Properties predicted by machine learning (not first-principles results)

According to ML-DFT-r2SCAN, Mg<sub>2</sub>NbZn<sub>7</sub>Ga<sub>8</sub>Pt<sub>2</sub> (space group No. 69) has a plasma frequency of 4.1 eV. At the ML-DFT-r2SCAN level, Ta<sub>4</sub>C<sub>2</sub>AsP (space group No. 187) shows a plasma frequency of 4.7 eV. According to ML-r2SCAN+rVV10, EuSbF (space group P21/m) has a plasma frequency of 2.5 eV. At the ML-DFT-r2SCAN level, Zn<sub>2</sub>Ga<sub>7</sub>CoCu<sub>2</sub>Ru (space group No. 6) shows a plasma frequency of 4.0 eV. According to ML-r2SCAN+rVV10, Mg<sub>2</sub>In<sub>6</sub>Sn (space group No. 69) has a plasma frequency of 7.5 eV. At the ML-DFT-r2SCAN level, CoNi<sub>14</sub>Ga (space group No. 63) shows a plasma frequency of 5.0 eV. According to ML-DFT-r2SCAN, Mg<sub>7</sub>TaMn<sub>7</sub>Mo (space group No. 47) has a plasma frequency of 2.6 eV. At the ML-DFT-r2SCAN level, Ca3La2Ga2Ag3 (space group Pmm2) shows a plasma frequency of 2.5 eV. According to ML-DFT-r2SCAN, La3YTm9Sc27Pd12 (space group Cmmm) has a plasma frequency of 1.7 eV. At the ML-DFT-r2SCAN level, BaNi<sub>3</sub>P<sub>8</sub> (space group No. 58) shows a plasma frequency of 2.3 eV. At the ML-DFT-r2SCAN level, AgCrSe<sub>2</sub> (space group No. 123) shows a plasma frequency of 2.0 eV. At the ML-DFT-r2SCAN level, CaYCoGe<sub>4</sub>Ir<sub>3</sub> (space group No. 187) shows a plasma frequency of 3.7 eV.